Machine-learning estimates, not calculations

Pnma TaVO₅ (100)/R3m InSe (0001) stack / ML-predicted r²SCAN+rVV10 / W_sep: 0.1 J m⁻²
Fm3̄m Ag (100)/Pna2₁ BiInO₃ (110) stack / ML-predicted r²SCAN+rVV10 (remark: this method failed a lab check: work of separation) / W_sep: 0.7 J m⁻²
P2₁/m TaSe₃ (102̄)/Fm3̄m Cu (100) stack / ML-predicted r²SCAN+rVV10 / W_sep: 1.4 J m⁻²
Fdd2 Au₂O₃ (100)/Fm3̄m CaF₂ (111) stack / ML-predicted r²SCAN+rVV10 / W_sep: 0.4 J m⁻²
Im3̄m Mo (110)/P2₁3 CoSi (110) stack / ML-predicted r²SCAN+rVV10 / W_sep: 4.5 J m⁻²
Fm3̄m Rh (111)/I4₁/a BaAu₂O₄ (110) stack / ML-predicted r²SCAN+rVV10 (remark: this method failed a lab check: work of separation) / W_sep: 1.8 J m⁻²
P2₁/m TaSe₃ (001)/F4̄3m GaSb (110) stack / ML-predicted r²SCAN+rVV10 (remark: this method failed a lab check: work of separation) / W_sep: 0.4 J m⁻²
P6₃/mmc Nb₄AlC₃ (0001)/P6₃mc GaN (112̄0) stack / ML-predicted r²SCAN+rVV10 (remark: this method failed a lab check: work of separation) / W_sep: 3 J m⁻²